A fitted model's guesses for materials that may not exist.

ML-r2SCAN+rVV10 run on glassy Nb-Al-O-N (cation ratio Nb:Al = 89:11, N/(N+O) = 0.16) (remark: a learned potential made the glass) finished: formation energy per atom = -2.63 eV per atom
ML-r2SCAN+rVV10 run on glassy AlGeBTiOx (Al:Ge:B:Ti = 59:20:16:5) (remark: a learned potential made the glass) finished: formation energy per atom = -2.76 eV per atom